# Approximate values from a learned model for known or invented materials

formula; symmetry; case; theory; remark; result
monoclinic MnH₁₈C₂₆N₈O₉; P2; V_O[0] defect, O-rich conditions; ML-r²SCAN+rVV10; -; formation energy 2.7 eV
Ge₀.₁₇Te₀.₅₂S₀.₃₁ glass; -; -; ML-r²SCAN+rVV10; a learned potential made the glass; formation energy 0.0 eV/atom
orthorhombic AgRhGeO₄; Pmmn; -; ML-r2SCAN meta-GGA; -; estimated band gap 1.2 eV
rhombohedral NaMg₂GaSe₂O₂; R3; -; ML-r2SCAN meta-GGA; without LO-TO splitting; highest zone-center phonon 650 cm⁻¹